(21-34)-oriented Y3IrO6 surface in R-3, no. 148 by ML-r2SCAN+U → valence band maximum below the vacuum level 3.76 eV
RaGdSi4N7 in P63mc, (10-12) surface by ML-r²SCAN → valence band maximum below the vacuum level 4.38 eV
(0 0 1)-oriented Sr2TeF2 surface in P21/m, no. 11 by ML-r2SCAN+rVV10 → valence band maximum below the vacuum level 4.72 eV
(10-10)-oriented LiSrSb surface in P63/mmc, no. 194 by ML-r²SCAN → valence band maximum below the vacuum level 3.32 eV